monoclinic BaRa<sub>12</sub>Sc<sub>6</sub>NbCu<sub>9</sub>O<sub>32</sub> [P2<sub>1</sub>/c, monoclinic] by ML-r2SCAN+U → modulus of rigidity (G) 55 GPa
ScNi on diamond(111) by ML-r²SCAN → interface energy per unit area 2.34 J m-2